{"compound": "Cd2Ge7O16", "space_group": "P-4b2", "method": "ML-r2SCAN shifted to the HSE06 gap", "ideal solar cell efficiency for a 0.5 μm thick absorber with direct absorption only [%]": 0.0}
{"compound": "LiYZr11O23", "space_group": "P1", "method": "ML-r2SCAN shifted to the HSE06 gap", "ideal solar cell efficiency for a 0.5 μm thick absorber with direct absorption only [%]": 22.6}